Surrogate-model predictions

{"formula": "film of Ti2N(110) on CsBr(110)", "xc": "ML-predicted r2SCAN+rVV10", "remark": "this method failed a lab check: work of separation", "work of interfacial separation [J m⁻²]": 0.66}
{"formula": "film of AgAlS2(101) on BaZrO3(100)", "xc": "ML-predicted r2SCAN+rVV10", "work of interfacial separation [J m⁻²]": 1.38}
{"formula": "film of WC(10-10) on Ba2PdF6(100)", "xc": "ML-predicted r2SCAN+rVV10", "remark": "this method failed a lab check: work of separation", "work of interfacial separation [J m⁻²]": 1}
{"formula": "film of Mo2B(101) on NbB2(11-20)", "xc": "ML-predicted r2SCAN+rVV10", "work of interfacial separation [J m⁻²]": 4.21}